ML estimates for known or invented materials (not simulated directly)

According to ML-HSE06 + spin-orbit coupling, the interface of Ge0.5Si0.5 with Ge0.1875Si0.8125 (substrate: Si0.25Ge0.75(001)) (remark: this method failed a lab check) has a conduction band offset (second layer relative to the first layer) of -0.30 eV.